CdAsSeS2 (C2/m), at 300 K
functional: ML-r2SCAN+rVV10
heat capacity weighted anharmonic linewidth percent of frequency: 4.53

PbHfO4 (I41md), at 300 K
functional: ML-r2SCAN
heat capacity weighted anharmonic linewidth percent of frequency: 1.70